| crystal | symmetry | case | functional | E_f [eV] |
|---|---|---|---|---|
| V6NS2 | No. 12 | neutral S vacancy, S-rich | ML-r2SCAN | 3.1 |